K3SrPu2O9 (Cm); ML-DFT-r2SCAN; energy separation to the next valence band of the same spin: 0.610 eV
triclinic K2UO5(OH) (#1); ML-DFT-r2SCAN; energy separation to the next valence band of the same spin: 0.213 eV
orthorhombic CH7BrMnN2O6 (#62); ML-r²SCAN+rVV10; energy separation to the next valence band of the same spin: 0.003 eV
rhombohedral La6EuSbCl15 (#160); ML-r²SCAN+rVV10; energy separation to the next valence band of the same spin: 0.014 eV